TiGeO4 (Cm), antisite titanium on the germanium sublattice, optimal growth conditions for forming the defect by ML-r2SCAN with HSE06 band edges (remark: further charges may be stable) => energy of defect formation with the Fermi level at the gap centre -0.01 eV